ML-r²SCAN predicts that ordered Zr<sub>0.5</sub>Ti<sub>1.5</sub>C in P-3m1 has a λ at the reflectance dip of 538 nm.
ML-r²SCAN gives HfNbGa2 in Amm2 an ε″ (interband, 5 eV) of 11.
ML-r2SCAN+rVV10 gives RuSF2 in P3121 an atomic volume of 14 Å^3/atom.
ML-r2SCAN+SOC predicts that O<sub>8</sub>Pb<sub>3</sub>Sr<sub>2</sub> in C2/m has a spin-splitting coefficient α<sub>VB</sub> of 0.000 eV Å.
ML-r²SCAN predicts that H<sub>9</sub>Li<sub>2</sub>Ni<sub>6</sub>Re in P-31m has a magnetization M of 0.00 Bohr magnetons per atom.
ML-r²SCAN predicts that BiIrMg<sub>4</sub> in C2/c has an elastic constant C<sub>44</sub> of 16 GPa.
ML-r²SCAN predicts that O<sub>6</sub>PdPtRa<sub>2</sub> in P-3m1 has a ρ of 8.9 g/cm^3.
ML-r²SCAN gives Cl<sub>2</sub>CsNaO<sub>8</sub> in R-3m a maximum phonon wavenumber of 1220 cm-1.
ML-r2SCAN+rVV10 shifted to the HSE06 gap gives ordered AuBr<sub>0.25</sub>Cl<sub>0.75</sub> in Cmm2 an optical birefringence (λ → ∞) of 0.14.
ML-r2SCAN+rVV10 predicts that glassy Ge–Te–S (33 at.% Ge, 23 at.% Te and 44 at.% S) (remark: a learned potential made the glass) has a mean number of nearest neighbours of 3.
ML-r²SCAN predicts that Ba<sub>2</sub>LaNbO<sub>6</sub> in C2/m has an E<sub>form</sub> (SOC) of -3.3 eV/atom.
ML-r2SCAN+rVV10 predicts that glassy Se–S (21 at.% Se and 79 at.% S) (remark: a learned potential made the glass) has a mean number of nearest neighbours of 2.
ML-r²SCAN gives AuMg<sub>4</sub>Pt in R-3m a LSPR quality factor −ε′/ε″ (λ = 633 nm) of 1.3.
ML-r²SCAN predicts that AgBa<sub>2</sub>Ge<sub>4</sub>Pd<sub>3</sub> in P-6 has a bulk modulus of 73 GPa.
ML-r²SCAN gives AlO<sub>4</sub>RbTi in Imm2 a ρ of 3.1 g/cm^3.
ML-HSE06 gives Br<sub>5</sub>Ga<sub>2</sub>Sc in C2/c a predicted min. direct gap (incl. SOC) of 3.0 eV.